Estimated by a model fitted to DFT

compound & symmetry & case & method & remark & result \\
\hline
rutile TiO2 & - & Si on Ti's site next to interstitial Ni & ML-HSE06 & shallow levels aren't counted & location of ε(+1/0) above the valence band edge 2.77 eV \\
m-hafnium(IV) oxide & - & pair made of a vanadium interstitial and hafnium-site arsenic & ML-predicted HSE06 & shallow levels aren't counted & transition level (4-/3-) above E$_v$ 5.43 eV \\
wurtzite GaN & - & nearest-neighbor pair of an O_i interstitial and aluminum on the gallium site & ML-estimated HSE06 & shallow levels aren't counted & ε(0/-2) referenced to the valence band edge 2.63 eV \\
beta-Ga2O3 & C2/m & interstitial lithium paired with an extra, interstitial oxygen atom & estimated HSE06 & shallow levels aren't counted & +2/+1 thermodynamic level (from VBM) 0.97 eV \\
4H-SiC & P63mc & extra, interstitial O atom beside interstitial Fe & ML-estimated HSE06 & shallow levels aren't counted & transition level above valence band (0/-1) 2.29 eV \\
β-Si3N4 & - & Mg on Si's site next to Na on Si's site & ML-HSE06 & shallow levels aren't counted & (-4/-5) level measured from the valence band maximum 3.62 eV \\
bulk hexagonal BN & - & oxygen in place of one nitrogen atom paired with tantalum replacing a boron atom & ML-estimated HSE06 & shallow levels aren't counted & energy of the +2/+1 transition above the valence band top 1.56 eV \\
silicon & - & Te on the Si sublattice with the Na_i defect as its nearest neighbour & ML-estimated HSE06 & shallow levels aren't counted & energy of the +2/+1 transition above the valence band top 0.36 eV \\